Rough figures, taken from calculations and perturbed at random

alpha-Ge, $\mathrm{Al_{Ge}}$-$\mathrm{F_{i}}$ associate
functional: approximate HSE06
(2−/0) level relative to the valence band maximum: 1.07 eV

monoclinic HfO$_2$, $\mathrm{Mg_{Hf}}$-$\mathrm{H_{i}}$ associate
functional: approximate HSE06
remark: the host may rearrange around Mg_Hf–H_i(+1)
(−/+) level relative to the valence band maximum: 1.22 eV

diamond cubic Si, $\mathrm{Al_{Si}}$-$\mathrm{Au_{Si}}$ associate
functional: approximate HSE06
(−/0) level relative to the valence band maximum: 0.51 eV

3C-SiC (F-43m), C on Si's site next to N on C's site
functional: approximate HSE06
(0/+) level relative to the valence band maximum: 1.87 eV

α-GaN, $\mathrm{Zn_{Ga}}$-$\mathrm{V_{N}}$ associate
functional: approximate HSE06
(0/2+) level relative to the valence band maximum: 1.02 eV

zinc-blende GaP (F-43m), Mg on Ga's site next to a vacancy of Ga
functional: approximate HSE06
remark: Mg_Ga–v_Ga(-1) can rearrange into a lower defect; Mg_Ga–v_Ga can rearrange into a lower defect
(2−/−) level relative to the valence band maximum: 1.17 eV

zinc-blende ZnS, $\mathrm{V_{S}}$-$\mathrm{V_{Zn}}$ associate
functional: approximate HSE06
remark: the host may rearrange around v_S–v_Zn(+2)
(0/2+) level relative to the valence band maximum: 0.44 eV

α-quartz SiO$_2$ (P3$_2$21, #154), $\mathrm{C_{Si}}$-$\mathrm{F_{i}}$ associate
functional: approximate HSE06
remark: C_Si–F_i(0) can rearrange into a lower defect; C_Si–F_i can rearrange into a lower defect
(2−/0) level relative to the valence band maximum: 5.84 eV

corundum (Al$_2$O$_3$), $\mathrm{C_{Al}}$-$\mathrm{La_{Al}}$ associate
functional: approximate HSE06
remark: C_Al–La_Al(+3) may not be converged; the host may rearrange around C_Al–La_Al(+3)
(2+/3+) level relative to the valence band maximum: 0.71 eV

rutile SnO2 (P42/mnm), Zn on Sn's site
functional: approximate HSE06
remark: the host may rearrange around Zn_Sn(+2)
(+/2+) level relative to the valence band maximum: 0.48 eV

beta-Si$_3$N$_4$, $\mathrm{B_{Si}}$-$\mathrm{C_{Si}}$ associate
functional: approximate HSE06
(2−/−) level relative to the valence band maximum: 4.53 eV

monoclinic ZrO$_2$, $\mathrm{Mg_{Zr}}$-$\mathrm{Sc_{Zr}}$ associate
functional: approximate HSE06
remark: the host may rearrange around Mg_Zr–Sc_Zr(0)
(−/0) level relative to the valence band maximum: 1.69 eV

cubic diamond (C), $\mathrm{As_{C}}$-$\mathrm{P_{C}}$ associate
functional: approximate HSE06
remark: As_C–P_C(0) has rearranged away from the named sites; the host may rearrange around As_C–P_C(0); As_C–P_C(-1) has rearranged away from the named sites; the host may rearrange around As_C–P_C(-1)
(−/0) level relative to the valence band maximum: 4.08 eV

HfZrO$_4$ (Pc, #7), $\mathrm{La_{Hf}}$-$\mathrm{V_{O}}$ associate, ordered mixed crystal
functional: approximate HSE06
(0/+) level relative to the valence band maximum: 4.22 eV

zircon-type HfSiO$_4$, $\mathrm{La_{Hf}}$-$\mathrm{Ti_{Hf}}$ associate
functional: approximate HSE06
(3−/2−) level relative to the valence band maximum: 6.58 eV

2H-MoS$_2$, $\mathrm{P_{S}}$-$\mathrm{Ti_{Mo}}$ associate
functional: approximate HSE06
remark: P_S–Ti_Mo(-3) may not be converged
(3−/2−) level relative to the valence band maximum: 1.08 eV

wurtzite AlN (P63mc), Ca on Al's site
functional: approximate HSE06
(0/+) level relative to the valence band maximum: 0.44 eV

zinc-blende AlAs (F-43m, #216), $\mathrm{C_{As}}$-$\mathrm{V_{As}}$ associate
functional: approximate HSE06
(0/2+) level relative to the valence band maximum: 0.46 eV